Ca2Al12CdO21 [R3m]
functional: ML-r2SCAN
modulus of rigidity: 84 GPa

hexagonal zirconium(0001)/cubic strontium selenide (100) Schottky contact
functional: ML-r2SCAN+rVV10 with HSE06 band edges
remark: this method failed a lab check
electron injection barrier: 0.21 eV